P63/mmc MnTe(11-20) on F-43m GaAs(111)A, fit 4 by ML-r²SCAN+rVV10 with HSE06 band edges -> valence band offset of the film with respect to the substrate 0.28 eV
Ca3VN3(010) (Cmcm)/BaCu2Se2(101) (Pnma) heterojunction by ML-r²SCAN+rVV10 with HSE06 band edges -> valence band offset of the film with respect to the substrate 0.15 eV
La4Ti3O12(10-14) (R-3)/Cu3TaS4(100) (P-43m) heterojunction by ML-r²SCAN+rVV10 with HSE06 band edges -> valence band offset of the film with respect to the substrate -1.08 eV
CaTiSiO5(100) (P2_1/c)/Ba2PCl(10-14) (R-3m) heterojunction by ML-r²SCAN+rVV10 with HSE06 band edges -> valence band offset of the film with respect to the substrate -3.73 eV
Au2O3(010) (Fdd2)/GaAs(111)B (F-43m) heterojunction, lattice match 3 by ML-r²SCAN+rVV10 with HSE06 band edges -> valence band offset of the film with respect to the substrate -1.05 eV
Pnma YF3(010) on Imma MgB7(011) by ML-r²SCAN+rVV10 with HSE06 band edges -> valence band offset of the film with respect to the substrate -5.64 eV
I-42d CuAlS2(101) on Fd-3m MgSc2S4(100) by ML-r²SCAN+rVV10 with HSE06 band edges -> valence band offset of the film with respect to the substrate 1.04 eV
LiI(111) (Fm-3m)/LaN(100) (Fm-3m) heterojunction by ML-r²SCAN+rVV10 with HSE06 band edges -> valence band offset of the film with respect to the substrate -1.93 eV
Cu3VS4(110) (P-43m)/CuBS2(101) (I-42d) heterojunction by ML-r²SCAN+rVV10 with HSE06 band edges -> valence band offset of the film with respect to the substrate -0.03 eV
ZnPdF6(01-12) (R-3)/HfSe3(10-1) (P2_1/m) heterojunction, lattice match 4 by ML-r²SCAN+rVV10 with HSE06 band edges -> valence band offset of the film with respect to the substrate -3.35 eV
ZnTe(110) (F-43m)/BeSe(110) (F-43m) heterojunction by ML-r²SCAN+rVV10 with HSE06 band edges -> valence band offset of the film with respect to the substrate 0.91 eV
LaAlO3(01-12) (R-3c)/PbTiO3(100) (P4mm) heterojunction by ML-r²SCAN+rVV10 with HSE06 band edges -> valence band offset of the film with respect to the substrate -0.27 eV
CaAgP(10-10) (P-62m)/CaF2(111) (Fm-3m) heterojunction by ML-r²SCAN+rVV10 with HSE06 band edges -> valence band offset of the film with respect to the substrate 6.81 eV
NaInSe2(01-12) (R-3m)/Pb2ZrTiO6(110) (I4mm) [perovskite (100)] heterojunction by ML-r²SCAN+rVV10 with HSE06 band edges -> valence band offset of the film with respect to the substrate -0.32 eV
ZrO2(100) (P4_2/nmc)/Zn2PN3(100) (Cmc2_1) heterojunction by ML-r²SCAN+rVV10 with HSE06 band edges -> valence band offset of the film with respect to the substrate -1.78 eV
AlInAs2(001) (P-4m2) [zincblende (100)]/Cu2ZnSnS4(001) (I-4) heterojunction, lattice match 2 by ML-r²SCAN+rVV10 with HSE06 band edges -> valence band offset of the film with respect to the substrate 0.24 eV
Fm-3m BaF2(110) on P4/nmm BiOF(001) by ML-r²SCAN+rVV10 with HSE06 band edges -> valence band offset of the film with respect to the substrate -1.53 eV
P2/c ScTaO4(010) on 4H SiC(0001)A by ML-r²SCAN+rVV10 with HSE06 band edges -> valence band offset of the film with respect to the substrate -2.94 eV
RbH(110) (Fm-3m)/AgInS2(110) (I-42d) heterojunction by ML-r²SCAN+rVV10 with HSE06 band edges -> valence band offset of the film with respect to the substrate -0.71 eV
ZnTe(100) (F-43m)/HgCdTe2(100) (P-4m2) [zincblende (110)] heterojunction, lattice match 3 by ML-r²SCAN+rVV10 with HSE06 band edges -> valence band offset of the film with respect to the substrate 0.00 eV
C(100) (Fd-3m)/InSe(0001) (P-6m2) heterojunction by ML-r²SCAN+rVV10 with HSE06 band edges -> valence band offset of the film with respect to the substrate -0.89 eV
CdS(110) (F-43m)/Si(111) (Fd-3m) heterojunction by ML-r²SCAN+rVV10 with HSE06 band edges -> valence band offset of the film with respect to the substrate -1.52 eV
Cu2ZnGeTe4(001) (I-4)/BaSb2O6(11-20) (P-31m) heterojunction by ML-r²SCAN+rVV10 with HSE06 band edges -> valence band offset of the film with respect to the substrate 3.66 eV
Na2PtO2(011) (Immm)/ZnS(10-10) (P6_3mc) [4H polytype] heterojunction by ML-r²SCAN+rVV10 with HSE06 band edges -> valence band offset of the film with respect to the substrate 1.21 eV